Formula & Space group & Functional & Shear modulus [GPa] \\
\hline
Zn$_{4}$CsB$_{3}$N$_{6}$ & Immm, #71 & ML-r2SCAN & 29.0 \\
TlPa2O6 & P-3m1 & ML-r2SCAN+rVV10 & 55 \\